Estimates, from a fitted model

For each compound: ML-estimated highest zone-centre phonon frequency [cm⁻¹]; ML-estimated energy of formation [eV/atom]; ML-estimated incompressibility [GPa]; ML-estimated shear modulus G [GPa]; ML-estimated total thermal conductivity [W/(m K)]
FeBeO2 is 866, -2.21, 166, 70, 9.5
Si₉CIN₁₃ is 1498, -1.08, 144, 76, 11.3
thulium manganese oxide (Tm₁.₇Mn₀.₃O₃) is 669, -3.68, 160, 73, 3.32
ZnSi₄S₈ is 613, -0.82, 31.6, 16.8, 2.18
Rb₂P₂O₅F₂ is 1180, -2.65, 23.1, 12.7, 0.97
niobium bismuth oxide (Nb₄Bi₁₀O₂₅) is 861, -1.85, 75, 45.5, 1.07
selenium tetrafluoride (SeF₄) is 756, -1.68, 10.8, 7.0, 1.28
lanthanum sodium platinum oxide (La₂NaPtO₆) is 656, -2.52, 115, 47.0, 2.36
Mg₂As₁.₈₆P₀.₁₄O₇ is 1069, -2.21, 107, 54, 4.55
Na₂CuC₃NO₅ is 1957, -1.19, 28.8, 12.4, 1.71
NaTi₀.₉₈Te₀.₀₂Si₂O₆ is 1042, -3.05, 115, 62, 4.26